README: all listed values are machine-learned estimates of what the stated method would give and should not be cited as calculations or measurements. Some random noise has been added.

As for the Re/SiGe(110) heterointerface hosting one Mn atom in an interstitial position (remark: an idealized interface), the interface segregation energy with estimated r²SCAN comes out at -2.2 eV.
The estimated r²SCAN prediction for the energy of segregation (dopant at the optimal interface site minus dopant in the semiconductor) of substitutional Al on the Si site located at the Si(111)/CuAl (relaxed from COD 9017528) boundary (remark: an idealized interface) is -1.2 eV.
For an extra Cl atom between lattice sites sitting between the Co film and the Si(100) surface (remark: an idealized interface), we find the estimated r²SCAN best-site segregation energy (interface minus semiconductor interior) to be -3.2 eV.
The segregation energy (dopant energy at the best interface site minus that inside the semiconductor) obtained with estimated r²SCAN for the Fe_i defect at the junction of ScNi2Ga and Si(111) (remark: an idealized interface) is about -2.1 eV.
The segregation energy (energy change on moving the dopant from inside the semiconductor to its most stable interface site) that estimated r²SCAN assigns to substitutional B on the Si site in the interfacial region of amorphous Ho2Si2O7/Si(100) (remark: an idealized interface; a learned potential made the glass) is -0.1 eV.
The interfacial segregation energy (energy at the preferred interface site, taking the semiconductor interior as zero) that estimated r²SCAN assigns to the NbGe2 (CrSi2 type)/Si(111) heterointerface hosting a single Bi atom replacing Si (remark: an idealized interface) is about -1.28 eV.
Using estimated r²SCAN, we find that the segregation energy (negative when the best interface site is more stable than a site inside the semiconductor) for a single C interstitial in the interfacial region of Zn/Si(111) (remark: an idealized interface) is about -0.78 eV.
The estimated r²SCAN result for the segregation energy (best interface site versus semiconductor bulk, negative values favour pile-up) of an extra Cr atom between lattice sites placed at the amorphous Nb2O5-on-Si(100) interface (remark: an idealized interface; a learned potential made the glass) is 0.77 eV.
What does estimated r²SCAN give for the best-site segregation energy of Hf2Si on SiGe(100) with S on the Si sublattice at the interface (remark: an idealized interface)? -3.5 eV.
At the estimated r²SCAN level, the best-site segregation energy (interface minus semiconductor interior) for an extra Cl atom between lattice sites at the buried interface of La-covered Ge(111) (remark: an idealized interface) is about -5.2 eV.
For substitutional Te at the boundary between SiGe(100) and a film of amorphous Al0.6Hf0.4O1.7 (remark: an idealized interface; a learned potential made the glass), estimated r²SCAN gives the energy of segregation (dopant at the optimal interface site minus dopant in the semiconductor) as -0.78 eV.
The predicted best-site segregation energy for Te substituting for Si where GdSi2 meets Si(110) (remark: an idealized interface), using estimated r²SCAN, is -2.4 eV.
For interstitial Au in the interfacial region of Sb/SiGe(110) (remark: an idealized interface), the segregation energy (best interface site versus semiconductor bulk, negative values favour pile-up) expected from estimated r²SCAN is about -2.8 eV.
[estimated r²SCAN] The segregation energy (final minus initial energy as the dopant leaves the semiconductor interior for the best interface site) for a single Cu interstitial at the interface of Si(110) with an overlayer of Mo (bcc) (remark: an idealized interface) is -1.96 eV.
Here the segregation energy (negative when the best interface site is more stable than a site inside the semiconductor) for a single N interstitial placed at the amorphous ScTaO4-on-Si(100) interface (remark: an idealized interface; a learned potential made the glass) is given by estimated r²SCAN as about -0.62 eV.
